Estimates for ideal, clean interfaces

ML-r²SCAN+rVV10 predicts that Ti2C(110) on a CrB(010) substrate has a work of separation of 4.86 J m⁻².
ML-r²SCAN+rVV10 gives NbP(103) on a MoP2(111) substrate a work of separation of 1.97 J m⁻².
ML-r²SCAN+rVV10 predicts that Fm-3m ZrB12(100) on Fd-3m LaNi2(100) has a work of separation of 3.95 J m⁻².
ML-r²SCAN+rVV10 gives BaTe2(112) on a HgCdO2(11-1) substrate a work of separation of 1.01 J m⁻².